Estimated by a model fitted to DFT

At the ML-estimated r²SCAN+rVV10 level, Pd2Ge(10-10) on CuSe2(010) shows a work of separation of 1.41 J/m². According to ML-estimated r²SCAN+rVV10, Pt2Ge(10-10) on Zr3Al3C5(0001) has a work of separation of 3.39 J/m². According to ML-estimated r²SCAN+rVV10, Cr(111) on Mg2Sn(111) (remark: this method failed a lab check: work of separation) has a work of separation of 1.89 J/m². According to ML-estimated r²SCAN+rVV10, ZrS2(0001) on Nb2O5(001) has a work of separation of 0.24 J/m².